Surrogate-model predictions

- R-3m CuAlO2(01-12) on I4/m Ba2CaWO6(112): ML-estimated r2SCAN+rVV10 work of separation 1.15 J/m2
- Fm-3m VH2(111) on Pm-3m AuZn(111): ML-estimated r2SCAN+rVV10 work of separation 1.71 J/m2
- lithium (110) (Im-3m)/cobalt chromite (110) (Fd-3m) interface: ML-estimated r2SCAN+rVV10 (remark: this method failed a lab check: work of separation) work of separation 3.09 J/m2
- molybdenum digermanide (001) (Pnma)/copper (110) (Fm-3m) interface: ML-estimated r2SCAN+rVV10 work of separation 3.01 J/m2
- P42/mnm MoO2(100) on Fm-3m YP(100): ML-estimated r2SCAN+rVV10 work of separation 1 J/m2
- osmium (0001) (P6_3/mmc)/rhodium monotelluride (10-11) (P6_3/mmc) interface: ML-estimated r2SCAN+rVV10 work of separation 3.01 J/m2
- ruthenium (0001) (P6_3/mmc)/Cr3C (010) (Pnma) interface: ML-estimated r2SCAN+rVV10 work of separation 6.35 J/m2
- niobium gallium carbide (10-10) (P6_3/mmc)/tantalum nitride (10-10) (P-6m2) interface: ML-estimated r2SCAN+rVV10 work of separation 1.92 J/m2
- tantalum diboride (0001) (P6/mmm)/Ti5Al2C3 (0001) (R-3m) interface: ML-estimated r2SCAN+rVV10 work of separation 7.33 J/m2
- copper zinc germanium sulfide (001) (I-42m)/silicon diselenide (010) (Ibam) interface: ML-estimated r2SCAN+rVV10 work of separation 0.25 J/m2
- P-6m2 WN(10-10) on Pm-3m KMgF3(110): ML-estimated r2SCAN+rVV10 (remark: this method failed a lab check: work of separation) work of separation 0.65 J/m2
- strontium zirconate (100) (Pm-3m)/AgIn5Se8 (001) (P-42m) interface: ML-estimated r2SCAN+rVV10 work of separation 0.67 J/m2
- Pnma TiB(101) on P4/nmm TaMoN(001): ML-estimated r2SCAN+rVV10 work of separation 2.99 J/m2
- interface between aluminum (001) and diniobium carbide (01−12) (anti-CdI2 structure): ML-estimated r2SCAN+rVV10 (remark: this method has passed no lab check, and failed one on pairs that react) work of separation 3.15 J/m2
- tantalum monoboride (010) (Cmcm)/trivanadium silicide (110) (Pm-3n) interface: ML-estimated r2SCAN+rVV10 work of separation 5.49 J/m2
- interface between calcium (111) and hafnium disilicide (111) (C49 structure): ML-estimated r2SCAN+rVV10 (remark: this method has passed no lab check, and failed one on pairs that react) work of separation 2.29 J/m2
- LaRh2 (110) (Fd-3m)/Sr3P2O8 (01-12) (R-3m) interface: ML-estimated r2SCAN+rVV10 (remark: this method failed a lab check: work of separation) work of separation 1.37 J/m2
- Pm-3m Na3OCl(100) on Cmce Ba5Sb4(201): ML-estimated r2SCAN+rVV10 work of separation 0.99 J/m2
- potassium peroxide (111) (Cmce)/calcium fluoride (111) (Fm-3m) interface: ML-estimated r2SCAN+rVV10 work of separation 0.25 J/m2
- barium hexafluorostannate (01-12) (R-3)/silica (100) (I-42d) interface: ML-estimated r2SCAN+rVV10 work of separation 2.16 J/m2
- Nb5Te4 (100) (I4/m)/iron rhodium (110) (Pm-3m) interface: ML-estimated r2SCAN+rVV10 work of separation 1.01 J/m2
- Fm-3m Cu(100) on F-43m BeTe(111)B: ML-estimated r2SCAN+rVV10 (remark: this method failed a lab check: work of separation) work of separation 1.39 J/m2
- Ir4Si5 (100) (P2_1/m)/ruthenium aluminide (111) (Pm-3m) interface: ML-estimated r2SCAN+rVV10 work of separation 4.59 J/m2
- hafnium carbide (100) (Fm-3m)/Ni3Sn4 (001) (C2/m) interface: ML-estimated r2SCAN+rVV10 work of separation 1.63 J/m2